Calculated results with some random noise added

Calculations on a vacancy of N next to a vacancy of Si in beta-Si3N4 with approximate HSE06 yield a +2/+1 level, VBM-referenced of 0.43 eV. Calculations on the Zn-on-Cu substitution immediately neighbouring Zn occupying one Cu site in cuprite (Cu2O) with approximate HSE06 yield a +1/0 level below the conduction band minimum of 1.23 eV. Calculations on a missing zinc atom in zinc-blende ZnS with approximate HSE06 yield a thermodynamic charge transition level (0/-2) from the valence band of 0.25 eV. Calculations on a H interstitial beside a vacant Ti site in rutile TiO2 [P42/mnm] with approximate HSE06 (remark: sensitive to the host's soft mode; the host may rearrange around v_Ti–H_i(+1); the host may rearrange around v_Ti(0)) yield a binding energy (positive if they attract) (v_Ti(0) + H_i(+1) → v_Ti–H_i(+1)) of -0.05 eV. Calculations on C on O's site next to interstitial Cu in corundum (Al2O3) with approximate HSE06 (remark: C_O–Cu_i(+8) may not be converged; C_O(+6) may not be converged; a level of C_O–Cu_i may be missing) yield a binding energy of the pair in charge state +8 of -2.86 eV. With approximate HSE06, we obtain for a vacant silicon site next to a H_i interstitial in diamond cubic Si a binding energy of the pair in charge state +1 of 1.64 eV. With approximate HSE06, we obtain for one Ca atom in place of a host Hf atom as a nearest neighbour of the W-on-Hf substitution in monoclinic HfO2 a reaction energy gain for Ca_Hf(-2) + W_Hf(+1) → Ca_Hf–W_Hf(-1) of 0.92 eV. Calculations on Ni in interstitial configuration [+1] in InGaAs2 [P-4m2] (ordered zinc-blende, unpaired electrons: 1) with approximate r2SCAN (remark: The search reached its limit of time before it had tried every likely hop, so a lower path is likelier than usual) yield a migration barrier (within the (0 0 1) plane) of 0.44 eV. Calculations on the Ca-on-La substitution with the N_O substitutional defect as its nearest neighbour in rhombohedral LaAlO3 [R-3c] with approximate HSE06 (remark: the host may rearrange around Ca_La–N_O(0)) yield a binding energy in the neutral charge state of 1.3 eV. Calculations on an Al_Sc substitution in cubic Sc2O3 [Ia-3] with approximate HSE06 yield a ε(0/-1) − E_V of 5.48 eV. With approximate r2SCAN, we obtain for the Zr_Ga-V_Ga pair with charge -2 in β-Ga2O3 (remark: r2SCAN's barrier changed by -0.36 eV from the smaller supercell to the larger, so it may not be converged in the cell's size) a diffusion barrier (along [0 1 0]) of 1.82 eV. Calculations on a vacancy on the O sublattice directly beside the Ga-on-Zr substitution in monoclinic ZrO2 with approximate HSE06 (remark: the host may rearrange around Ga_Zr(+2)) yield a binding energy with the Fermi level at the host's own trapped hole's level of 0.34 eV.